Neural-network predictions.

We ran ML-r2SCAN on Y4O4As3 in P2/c (remark: without LO-TO splitting) and found that its maximum zone-center phonon frequency (no LO-TO splitting) is 551 1/cm. When RaTb2S4 in Pnma is calculated with ML-r2SCAN (remark: without LO-TO splitting), the maximum zone-center phonon frequency (no LO-TO splitting) is 322 1/cm. When SrMg2Ga2N4 in Cm is calculated with ML-r2SCAN (remark: without LO-TO splitting), the maximum zone-center phonon frequency (no LO-TO splitting) is 710 1/cm. When CdWF6 in R-3 is calculated with ML-r2SCAN+U (remark: without LO-TO splitting), the maximum zone-center phonon frequency (no LO-TO splitting) is 641 1/cm. We ran ML-r2SCAN on K4TeMo6SeO24 in P-1 (remark: without LO-TO splitting) and found that its maximum zone-center phonon frequency (no LO-TO splitting) is 965 1/cm. We ran ML-r2SCAN+rVV10 on Ba3SrS4 in Cmmm (remark: without LO-TO splitting) and found that its maximum zone-center phonon frequency (no LO-TO splitting) is 234 1/cm. When Li4CuZn3(PO4)4 in Pm is calculated with ML-r2SCAN+U (remark: without LO-TO splitting), the maximum zone-center phonon frequency (no LO-TO splitting) is 1152 1/cm. We ran ML-r2SCAN+rVV10 on Pu5Ho3F in I4/mcm (remark: without LO-TO splitting) and found that its maximum zone-center phonon frequency (no LO-TO splitting) is 235 1/cm. When Cs3I2ClO12 in Pnma is calculated with ML-r2SCAN (remark: without LO-TO splitting), the maximum zone-center phonon frequency (no LO-TO splitting) is 995 1/cm. We ran ML-r2SCANh on GaCrVO6 in P4_2nm (remark: without LO-TO splitting) and found that its maximum zone-center phonon frequency (no LO-TO splitting) is 811 1/cm. We ran ML-r2SCAN on Mn3Fe4 in C2/m (remark: without LO-TO splitting) and found that its maximum zone-center phonon frequency (no LO-TO splitting) is 282 1/cm. When Tl2MgUSe4 in P2/m is calculated with ML-r2SCAN+rVV10 (remark: without LO-TO splitting), the maximum zone-center phonon frequency (no LO-TO splitting) is 225 1/cm. When KMgF3 in Pm-3m is calculated with ML-r2SCAN (remark: without LO-TO splitting), the maximum zone-center phonon frequency (no LO-TO splitting) is 428 1/cm. When MgIn2Te4 in I-42m is calculated with ML-r2SCAN+rVV10 (remark: without LO-TO splitting), the maximum zone-center phonon frequency (no LO-TO splitting) is 262 1/cm. We ran ML-r2SCAN on Zn2(CO3)(OH)2 in P2_1/c (remark: without LO-TO splitting) and found that its maximum zone-center phonon frequency (no LO-TO splitting) is 3775 1/cm. We ran ML-r2SCAN+U on Co3BiTeAsO11 in P-31c (remark: without LO-TO splitting) and found that its maximum zone-center phonon frequency (no LO-TO splitting) is 730 1/cm. When TiTe3O8 in Ia-3 is calculated with ML-HSEsol (remark: without LO-TO splitting), the maximum zone-center phonon frequency (no LO-TO splitting) is 889 1/cm. When C24H36N2O6 in P-1 is calculated with ML-HSE06 (remark: without LO-TO splitting), the maximum zone-center phonon frequency (no LO-TO splitting) is 3246 1/cm. We ran ML-r2SCAN+U on Gd5Cr2O12 in P1 (remark: without LO-TO splitting) and found that its maximum zone-center phonon frequency (no LO-TO splitting) is 733 1/cm. When BaCo2P4 in I4/mmm is calculated with ML-r2SCAN (remark: without LO-TO splitting), the maximum zone-center phonon frequency (no LO-TO splitting) is 448 1/cm. We ran ML-r2SCAN+rVV10 on K2In2GeTe6 in Cc (remark: without LO-TO splitting) and found that its maximum zone-center phonon frequency (no LO-TO splitting) is 234 1/cm. When MgGa2SnP4 in I-42m is calculated with ML-r2SCAN (remark: without LO-TO splitting), the maximum zone-center phonon frequency (no LO-TO splitting) is 385 1/cm. We ran ML-r2SCAN+rVV10 on MgNi7O8 in P4_132 (remark: without LO-TO splitting) and found that its maximum zone-center phonon frequency (no LO-TO splitting) is 574 1/cm. We ran ML-r2SCAN+rVV10 on Ca6Se7 in P2_1/m (remark: without LO-TO splitting) and found that its maximum zone-center phonon frequency (no LO-TO splitting) is 250 1/cm.